Estimates from a network trained on simulations for known or invented materials

[ML-r2SCAN+rVV10] Sc3BiO (Pm-3m), (221) surface: work function = 3.42 eV
[ML-r2SCAN+rVV10] monolayer MoS2 on In(001): unrelaxed work of separation = 0.43 J/m²
[ML-r2SCAN+rVV10 with HSE06 band edges] CsLaMnTe3 (Cmcm), Mn vacancy (remark: further charges may be stable): transition level above valence band (0/-1) = 0.70 eV
[ML-DFT-r2SCAN] La8Ag2H3Rh5 (Pmmm): plasma frequency = 2.77 eV
[ML-DFT-r2SCAN] GeNbS2 (P6_3/mmc), Nb and Ge on each other's sites, charge: 0: energy to exchange two nearby atoms = 4.82 eV
[ML-DFT-r2SCAN] Ti3Pd5 in contact with Si(110): interface energy = -0.09 J/m²
[ML-r2SCAN+rVV10] ZnO-GeO2-In2O3 glass (43.8 mol% GeO2 and 4.2 mol% In2O3, balance ZnO) (remark: a learned potential made the glass): Young's modulus = 82 GPa
[ML-DFT-r2SCAN] La5Cu3Ge2Ru (P2_1/m): plasma frequency = 1.80 eV
[ML-DFT-r2SCAN] SrPtBi (F-43m), (331) surface: surface energy = 0.61 J/m2
[ML-DFT-r2SCAN] VNi2 in contact with GaAs(100): interface energy = 1.00 J/m²
[ML-DFT-r2SCAN] Ba2PtCoN2 (Pmmm): resistivity at 300 K = 9.7 μΩ cm
[ML-DFT-HSE06] Cd2Mn2O2SeS (Cm): estimated band gap = 1.60 eV
[ML-r2SCAN+rVV10] Ge43S27Se11Te19 glass (remark: a learned potential made the glass): Young's modulus = 25.9 GPa
[ML-DFT-r2SCAN] ZrAl2B4 (C2/c), (20-1) surface: work function = 4.26 eV
[an ML model of a dielectric-dependent hybrid+SOC] β-Al0.75Ga1.25O3/β-Al1.25Ga0.75O3 heterojunction grown on β-Al1.25Ga0.75O3(010) (remark: this method failed a lab check): hole barrier from the first layer into the second = 0.09 eV
[ML-DFT-HSE06] PbHf2O6 (P-31m): estimated band gap = 2.67 eV
[ML-HSE06+SOC] Al0.0625Ga0.9375As0.1875Sb0.8125/In0.125Al0.1875Ga0.6875As0.125Sb0.875 heterojunction grown on GaSb(001) (remark: this method failed a lab check): hole barrier from the first layer into the second = 0.06 eV
[an ML model of the study of adsorption in HSE06 (starting from r2SCAN+rVV10's structures)] CeSb3S6 (P2_1/m), (001) surface: adsorption energy of CO by HSE06 = -0.10 eV
[ML-HSE06 on a learned potential's paths] SrTa2O4 (Pbcm), Sr migration by the vacancy mechanism, charge: 2, path: the easiest: migration barrier = 0.85 eV
[ML-DFT-r2SCAN] YbCuO2 (P4/mmm), neutral missing Yb atom, Yb-rich chemical potentials: formation energy = 7.06 eV
[ML-DFT-HSE06] Na2LaAcO2N2H2 (C2/m): estimated band gap = 3.14 eV
[ML-DFT-r2SCAN] La5Dy2Sc3In5N15 (Cc): electronic permittivity = 7.98
[ML-r2SCAN+U] Ba2NiPtO6 (Pmn2_1) (remark: without LO-TO splitting): highest zone-center phonon = 678 cm-1
[ML-DFT-r2SCAN] Ca2MgIr3 (P6_3/mmc): plasma frequency = 3.22 eV
[ML-DFT-HSE06] NaMgAs (F-43m): estimated band gap = 1.76 eV
[ML-r2SCAN+rVV10] Ti(0001) (P6_3/mmc) on MgB2(10-11) (P6/mmm) (remark: this method failed a lab check): work of separation = 3.99 J/m²
[ML-DFT-r2SCAN] PrBiHf2O7 (R-3) (remark: without LO-TO splitting): highest zone-center phonon = 713 cm-1
[ML-r2SCAN+rVV10] C9H12CuN4O6 (P-1): electron effective mass = 24.7 m_e
[ML-r2SCAN+rVV10] Rb2HgPo (Fm-3m): electron effective mass = 0.34 m_e
[ML-r2SCAN+U] Ba2BFeSe6 (P2_1) (remark: without LO-TO splitting): highest zone-center phonon = 686 cm-1
[ML-r2SCAN, quasi-harmonic to first order] RaGaO3 (Pm-3m): mean linear thermal expansion at 300 K by r2SCAN = 15.3 10⁻⁶/K
[ML-DFT-r2SCAN] La5RhTe4 (P4/nmm), (001) surface: work function = 3.09 eV